KLaS2 (R-3m, #166) by ML-hybrid DFT (HSE06) => predicted least direct gap 3.76 eV
Zn3Co7O13I (F-43c, #219) by ML-DFT (r2SCAN) => predicted least direct gap 1.39 eV
K5Pt2H2Se4O12Cl4F (Cm, #8) by ML-DFT (r2SCAN) => predicted least direct gap 2.69 eV
Mg2MnB4Te8S (P2_1/m, #11) by ML-hybrid DFT (HSE06) => predicted least direct gap 1.58 eV
K2Pb2Ge2O7 (P-3, #147) by ML-DFT (r2SCAN) => predicted least direct gap 3.70 eV
SrBiGaS4 (P21/m) by ML-r2SCAN+rVV10 => predicted least direct gap 2.12 eV
Rb2Li2HfSe4 (P-1) by ML-r2SCAN+rVV10 => predicted least direct gap 2.64 eV
BaCoF4 (I4/mcm, #140) by ML-r2SCAN+U => predicted least direct gap 4.04 eV
Al2PbSeS2O (Cccm) by ML-hybrid DFT (HSE06) => predicted least direct gap 3.19 eV
SrGeN2 (C2/c, #15) by ML-hybrid DFT (HSE06) => predicted least direct gap 3.60 eV
TlNp(TiO4)2 (R-3, #148) by ML-DFT (r2SCAN) => predicted least direct gap 1.15 eV
Ge10H10BiN11 (Cmc2_1, #36) by ML-r2SCAN+rVV10 => predicted least direct gap 3.09 eV
ordered Mg0.5Hg0.5Se0.5S0.5 (Fmm2, #42) by ML-DFT (r2SCAN) => predicted least direct gap 1.18 eV
BaPuH2Cl4F4 (C2/c, #15) by ML-r2SCAN+rVV10 => predicted least direct gap 1.18 eV
KGdP4O12 (C2/c) by ML-DFT (r2SCAN) => predicted least direct gap 5.35 eV
Tl9GdTe6 (I4/m, #87) by ML-r2SCAN+rVV10 => predicted least direct gap 0.77 eV
BaHfH6 (P4_2nm, #102) by ML-DFT (r2SCAN) => predicted least direct gap 2.71 eV
UPuO4 (R-3m, #166) by ML-hybrid DFT (HSE06) => predicted least direct gap 1.62 eV
MgFe2(PO4)2F2 (P-1, #2) by ML-r2SCAN+U => predicted least direct gap 2.52 eV
TmP3O9 (P2_1/c, #14) by ML-hybrid DFT (HSE06) (remark: 4f levels left out) => predicted least direct gap 7.74 eV
ZnTi4O9 (Pmc2_1, #26) by ML-hybrid DFT (HSE06) => predicted least direct gap 4.19 eV
CsRbSe3 (Cmc2_1, #36) by ML-r2SCAN+rVV10 => predicted least direct gap 1.11 eV
BiAl4Sb5 (I-4, #82) by ML-hybrid DFT (HSE06) => predicted least direct gap 1.20 eV
Rb2NaZrTeBrF4 (I4mm, #107) by ML-SCAN => predicted least direct gap 3.27 eV
MnIr2S4 (Fd-3m) by ML-hybrid DFT (HSE06) => predicted least direct gap 1.98 eV
Sm2TlAgMo4O16 (Pm, #6) by ML-DFT (r2SCAN) (remark: 4f levels left out) => predicted least direct gap 2.86 eV
AlZn4GaAs2Se4 (P21/m) by ML-HSE06+D3 => predicted least direct gap 1.80 eV
C12H12NiN10O2S2 (P2_1/c, #14) by ML-r2SCAN+rVV10 => predicted least direct gap 2.38 eV
trigonal LaF3 by ML-hybrid DFT (HSE06) => predicted least direct gap 9.22 eV
Ca2Ti3O8 (R3m) by ML-hybrid DFT (HSE06) => predicted least direct gap 4.41 eV
Na2CrO4 (P4mm) by ML-r2SCAN+U => predicted least direct gap 2.96 eV
Rb4Ga2O3(O2)2 (P-1, #2) by ML-hybrid DFT (HSE06) => predicted least direct gap 4.52 eV